Neural-network predictions for possibly hypothetical materials

* orthorhombic Sr3Nb8V16O42 (Pbam), temperature: 300 K: ML-r²SCAN κ_lat without phonon-isotope scattering 4.0 W m-1 K-1
* triclinic ScAsO4·H2O (P-1), temperature: 300 K: ML-r²SCAN+U κ_lat without phonon-isotope scattering 4.1 W m-1 K-1
* hexagonal KZn4SbO7 (P6_3mc), temperature: 300 K: ML-r²SCAN κ_lat without phonon-isotope scattering 4.8 W m-1 K-1
* tetragonal Tl2HgSnTe4 (I-42m): ML-r²SCAN+rVV10 isotopically pure average lattice thermal conductivity at 300 K (r2SCAN, BTE) 0.35 W m-1 K-1
* Bi2MnInO6 (P1), at 300 K: ML-r²SCAN+U κ_lat without phonon-isotope scattering 2.50 W m-1 K-1
* monoclinic Sr2Pb3Se8 (P2_1), temperature: 300 K: ML-r²SCAN κ_lat without phonon-isotope scattering 0.54 W m-1 K-1
* cubic Be2Ge (Fm-3m): ML-r²SCAN isotopically pure average lattice thermal conductivity at 300 K (r2SCAN, BTE) 40 W m-1 K-1
* triclinic C16H14O7 (P-1), temperature: 300 K: ML-r²SCAN κ_lat without phonon-isotope scattering 1.41 W m-1 K-1
* orthorhombic AlGa2Ag3S6 (Pnma), temperature: 300: ML-r²SCAN+rVV10 isotopically pure average lattice thermal conductivity at 300 K (r2SCAN, BTE) 0.62 W m-1 K-1
* monoclinic C6H6OS4 (Cc), temperature: 300 K: ML-r²SCAN κ_lat without phonon-isotope scattering 1.14 W m-1 K-1
* orthorhombic zinc diarsenide (Pna2_1), temperature: 300: ML-r²SCAN isotopically pure average lattice thermal conductivity at 300 K (r2SCAN, BTE) 10.8 W m-1 K-1
* CaMnP2O7 (C2), at 300 K: ML-r²SCAN+U κ_lat without phonon-isotope scattering 1.75 W m-1 K-1
* La3SNSe2 (R-3), at 300 K: ML-r²SCAN κ_lat without phonon-isotope scattering 2.47 W m-1 K-1
* triclinic MgSi2Se (P-1), temperature: 300 K: ML-r²SCAN+rVV10 κ_lat without phonon-isotope scattering 7.1 W m-1 K-1
* hexagonal Y10Ti3Si2O25 (P6_3/mmc): ML-r²SCAN+rVV10 isotopically pure average lattice thermal conductivity at 300 K (r2SCAN, BTE) 2.60 W m-1 K-1
* tetragonal Ag2MgGeSe4 (I-4), temperature: 300: ML-r²SCAN+rVV10 isotopically pure average lattice thermal conductivity at 300 K (r2SCAN, BTE) 0.43 W m-1 K-1